Estimates for ideal, clean interfaces

1. P63/mmc Hf(0001) on I41/amd TiO2(112): ML-r²SCAN+rVV10 (remark: this method failed a lab check: work of separation) ideal work of separation 3.1 J m-2
2. zinc-blende ZnTe(110) covered by CsCl-type HoHg(110): ML-r²SCAN+rVV10 (remark: this method failed a lab check: work of separation) ideal work of separation 1.3 J m-2
3. P4/mmm TaRu(101) on Pnma HfSi(110): ML-r²SCAN+rVV10 ideal work of separation 3.5 J m-2
4. hexagonal HfB₂(0001) covered by fcc Pd(100): ML-r²SCAN+rVV10 ideal work of separation 6.1 J m-2
5. cubic RuSi(100) covered by PbFCl-type NdOCl(001): ML-r²SCAN+rVV10 ideal work of separation 0.6 J m-2
6. cubic VN(100) covered by monoclinic Co₂Al₉(001): ML-r²SCAN+rVV10 ideal work of separation 2.1 J m-2
7. cubic RhSi(100) covered by hexagonal NbAu₂(101̄0): ML-r²SCAN+rVV10 ideal work of separation 4 J m-2
8. cubic Ti₂C(111) covered by fcc Ni(111): ML-r²SCAN+rVV10 ideal work of separation 5.3 J m-2
9. P4/mmm FePd(101) on P6/mmm La10Si8O3(10-10): ML-r²SCAN+rVV10 ideal work of separation 2.7 J m-2
10. Ca(111)/YF₃(010): ML-r²SCAN+rVV10 (remark: this method failed a lab check: a work of adhesion's change between two substrates) ideal work of separation 0.6 J m-2
11. P4/nmm WO3(001) on P4/nmm NdSF(001): ML-r²SCAN+rVV10 ideal work of separation 0.6 J m-2
12. cubic Ta₃Al₂C(100) covered by WC-type MoP(101̄0): ML-r²SCAN+rVV10 ideal work of separation 3.5 J m-2
13. R-3m Sb(0001) on Cmcm CsCuO(010): ML-r²SCAN+rVV10 (remark: this method failed a lab check: work of separation) ideal work of separation 0.3 J m-2
14. skutterudite IrAs₃(110) covered by tetragonal CdSnAs₂(110): ML-r²SCAN+rVV10 ideal work of separation 1.6 J m-2
15. hexagonal Sr(101̄0) covered by NaTl-type LiGa(100): ML-r²SCAN+rVV10 ideal work of separation 1.2 J m-2
16. Pm-3m LuMg(100) on P-3m1 Ta2C(01-11): ML-r²SCAN+rVV10 ideal work of separation 2.9 J m-2
17. P21/m TiS3(001) on Pbcm CaNb2O4(011): ML-r²SCAN+rVV10 ideal work of separation 1.3 J m-2
18. L12 ScRh₃(111) covered by tetragonal YSi₂(001): ML-r²SCAN+rVV10 ideal work of separation 3.9 J m-2
19. tetragonal PtS(001) covered by hexagonal AuSn(101̄1): ML-r²SCAN+rVV10 (remark: this method failed a lab check: work of separation) ideal work of separation 1.1 J m-2
20. rhombohedral RbTmO₂(0001) covered by hexagonal ZrB₂(101̄1): ML-r²SCAN+rVV10 (remark: this method failed a lab check: work of separation) ideal work of separation 0.4 J m-2
21. Pm-3m TmAu(100) on Pm-3m HoTl(100): ML-r²SCAN+rVV10 ideal work of separation 2.8 J m-2
22. Fm-3m Pt(110) on Pnma NaMgF3(001): ML-r²SCAN+rVV10 (remark: this method failed a lab check: work of separation) ideal work of separation 0.7 J m-2
23. TaN(101̄0) (P6̄2m) covered by fcc Ag(100): ML-r²SCAN+rVV10 ideal work of separation 2.6 J m-2
24. bcc Nb(111) covered by TiSi₂(111) (Fddd): ML-r²SCAN+rVV10 ideal work of separation 4.2 J m-2